Compound  Symmetry  Method  Electron effective mass m* [m_0]
Sr3Se2O6I2  C2  ML-r²SCAN  2.0
TiTeSe4  P2/m  ML-r²SCAN  0.6
Cu2KH3Se2O10  C2/m  ML-r²SCAN  17
Sn3Mg2O8  P4332  ML-r²SCAN  0.3
Rb2Se  Pnma  ML-r2SCAN+rVV10  0.3
NbPuO4  C2/c  ML-r2SCAN+U  4
C4H2F2N2O3  P212121  ML-r2SCAN+rVV10  10
Cs2S5O16  P21  ML-r2SCAN+U  1.0
Zn3La7O19  R3  ML-r2SCAN, without spin-orbit coupling, over all directions  11
CaSrSi2N4  Pna21  ML-r²SCAN  1.0
Ca4AuSb3  P21/c  ML-r²SCAN  0.7
Mg2Ga2TeSeS3  P-1  ML-r2SCAN+rVV10  0.3
CuPb2Rb3F9  C2/m  ML-r²SCAN  10
ReCoLaO6  P312  ML-r2SCAN+U  2.1
AgGa13Sr2Te22  Pmn21  ML-r2SCAN+rVV10  0.4
AgAsOS  R-3  ML-r²SCAN  1.0